Neural-network predictions for known or invented materials (not calculations)

Calculations on GaBO₃ in Pnma with ML-r²SCAN yield a hole eff. mass of 3.20 m_0.